Properties predicted by machine learning for real and hypothetical materials (not simulated directly):

[ML-r²SCAN+rVV10 with HSE06 band edges] nickel(001)/bismuth oxide (010) interface: Schottky barrier height for electrons = 1.26 eV
[ML-r²SCAN+rVV10 with HSE06 band edges] ruthenium aluminide (110)/calcium molybdate (001) interface: Schottky barrier height for electrons = 0.71 eV
[ML-r²SCAN+rVV10 with HSE06 band edges] titanium(0001)/calcium tungstate (112) interface: Schottky barrier height for electrons = 1.01 eV
[ML-r²SCAN+rVV10 with HSE06 band edges] aluminum(111)/lanthanum scandate (100) interface: Schottky barrier height for electrons = 1.70 eV
[ML-r²SCAN+rVV10 with HSE06 band edges] titanium nitride (001)/magnesium titanate (0001) interface: Schottky barrier height for electrons = 0.73 eV
[ML-r²SCAN+rVV10 with HSE06 band edges] titanium aluminide (101)/barium oxide (110) interface: Schottky barrier height for electrons = -0.06 eV
[ML-r²SCAN+rVV10 with HSE06 band edges] zirconium(0001)/calcium zirconate (001) interface: Schottky barrier height for electrons = 0.88 eV
[ML-r²SCAN+rVV10 with HSE06 band edges] aluminum(001)/calcium titanate (001) interface: Schottky barrier height for electrons = 0.00 eV